1. melt-quenched amorphous hafnium tantalum yttrium oxide (Hf₀.₇₂Ta₀.₂₂Y₀.₀₆O₂.₀₈): ML-r²SCAN+rVV10 (remark: a learned potential made the glass) energy of formation ΔE_f -3.6 eV per atom
2. Al₃Ca₃Ge₂O₁₄Sb in P321: ML-DFT (r2SCAN) high-frequency dielectric constant 3.1
3. Dy₂MoO₆ in Cmc2₁: ML-r²SCAN+U+rVV10 shear modulus μ 55 GPa
4. O₅Sn₂Zn in Cmcm, Er dopant on a Zn site: ML-r²SCAN with HSE06 band edges (remark: further charges may be stable; 4f levels left out) trap level E_t − E_v (+/0) 2.7 eV
5. CaPd2CuAs in P4/nmm: ML-DFT (r2SCAN) predicted band-gap energy 0.0 eV
6. Sr5Si3B6CO22 in P1: ML-r²SCAN+U K_0 107 GPa
7. LiCl(110)/Ir(111) interface: ML-r²SCAN+rVV10 with HSE06 band edges n-type barrier height 4.4 eV
8. crystalline V₃Pt/a-Al₂O₃ interface, with 7 O/nm² at the interface: ML-DFT (r2SCAN) (remark: a learned potential made the glass; this method failed a lab check) effective workfunction Φ_eff 4.5 eV